| crystal | space group | method | R at λ = 633 nm [%] |
|---|---|---|---|
| I1 O6 Pa2 | P-3m1 | ML-r²SCAN+U | 17 |